crystal  symmetry  case  theory  remark  result
MgK2S2Br2  R-3m, rhombohedral  -  ML-HSE06  -  predicted bandgap energy 3.51 eV
Zn2SeTe  P-4m2, tetragonal  V_Se center  ML-DD-RSH-CAM  further charges may be stable  acceptor level (-/0) above E_v 2.05 eV
Mg2BiScO5  Cmc21, orthorhombic  -  ML-r2SCAN  -  effective mass of electrons 0.71 m_e
amorphous Ta55La29Fe16 oxide  -  -  ML-r2SCAN with HSE06's shift  a learned potential made the glass; this method failed a lab check  predicted optical band gap E_g from the Tauc plot 4.59 eV
ZnSO4  C2/m  S and Zn on each other's sites, charge: 0  ML-r2SCAN+U  -  antisite pair formation energy (nearby sites) 5.17 eV
amorphous W73Hf10Ni17  -  -  ML-r2SCAN  a learned potential made the glass  volumetric mass density 16.59 g/cm^3
ErPt2 in contact with 3C-SiC (110)  -  -  ML-r2SCAN  -  interfacial energy γ 1.68 J m⁻²
Ba(ClO4)2  Amm2, orthorhombic  -  ML-r2SCAN+rVV10  -  predicted bandgap energy 6.36 eV